ML-HSE06+SOC gives InP/Al0.3125Ga0.6875As0.75Sb0.25 on InP(001) (remark: this method failed a lab check) a band offset VBM(first layer) − VBM(second layer) of -0.60 eV.
ML-HSE06+SOC predicts that InAs0.1875P0.8125/GaAs0.8125P0.1875 on InP(110) (remark: this method failed a lab check) has a band offset VBM(first layer) − VBM(second layer) of -0.39 eV.
ML-HSE06+SOC gives GaP0.5Sb0.5/Si on Ge(110) (remark: this method failed a lab check) a band offset VBM(first layer) − VBM(second layer) of 0.47 eV.
ML-HSE06+SOC predicts that the Al0.875Ga0.125As0.1875Sb0.8125/AlAsSb (Sb content 50%) heterojunction (substrate: InAs0.3125P0.6875(001)) (remark: this method failed a lab check) has a band offset VBM(first layer) − VBM(second layer) of 0.36 eV.
ML-HSE06+SOC gives the GaAsP (P content 50%)/InAs heterojunction (substrate: GaP(001)) (remark: this method failed a lab check) a band offset VBM(first layer) − VBM(second layer) of -0.68 eV.
ML-HSE06+SOC gives the Si0.15625Ge0.78125Sn0.0625/Si0.34375Ge0.5625Sn0.09375 heterojunction (substrate: Si0.59Ge0.41(001)) (remark: this method failed a lab check) a band offset VBM(first layer) − VBM(second layer) of 0.10 eV.
ML-HSE06+SOC gives the InAlN (In content 18.75%)/AlN heterojunction (substrate: GaN(10−10)) (remark: this method failed a lab check) a band offset VBM(first layer) − VBM(second layer) of 0.27 eV.
ML-HSE06+SOC gives the InGaAs (In content 56.25%)/AlGaSb (Al content 25%) heterojunction (substrate: In0.5Ga0.5As(001)) (remark: this method failed a lab check) a band offset VBM(first layer) − VBM(second layer) of -0.74 eV.
ML-HSE06+SOC gives the SiGe (Ge content 28.125%)/InGaSb (In content 25%) heterojunction (substrate: In0.425Ga0.575As(110)) (remark: this method failed a lab check) a band offset VBM(first layer) − VBM(second layer) of -0.79 eV.
ML-HSE06+SOC gives the GeSn (Sn content 6.25%)/SiGe (Ge content 37.5%) heterojunction (substrate: InP(001)) (remark: this method failed a lab check) a band offset VBM(first layer) − VBM(second layer) of 0.35 eV.
ML-HSE06+SOC predicts that the InGaAs (In content 50%)/AlAsP (P content 62.5%) heterojunction (substrate: GaAs0.375P0.625(001)) (remark: this method failed a lab check) has a band offset VBM(first layer) − VBM(second layer) of 1.16 eV.
ML-HSE06+SOC predicts that Zn0.3125Mg0.6875Te/Hg0.625Zn0.375Te on CdTe(001) (remark: this method failed a lab check) has a band offset VBM(first layer) − VBM(second layer) of -0.76 eV.
ML-HSE06+SOC gives the InAlP (In content 75%)/In0.25Al0.75As0.375P0.625 heterojunction (substrate: GaAs(001)) (remark: this method failed a lab check) a band offset VBM(first layer) − VBM(second layer) of 0.13 eV.
ML-HSE06+SOC predicts that Si0.5Ge0.5/Si0.25Ge0.75 on Si0.1875Ge0.8125(001) (remark: this method failed a lab check) has a band offset VBM(first layer) − VBM(second layer) of -0.14 eV.
ML-HSE06+SOC predicts that the In0.375Ga0.625As0.125P0.875/GaPSb (Sb content 75%) heterojunction (substrate: Ge(110)) (remark: this method failed a lab check) has a band offset VBM(first layer) − VBM(second layer) of -1.21 eV.
ML-HSE06+SOC predicts that the InGaP (In content 50%)/Si heterojunction (substrate: GaAs(110)) (remark: this method failed a lab check) has a band offset VBM(first layer) − VBM(second layer) of -0.32 eV.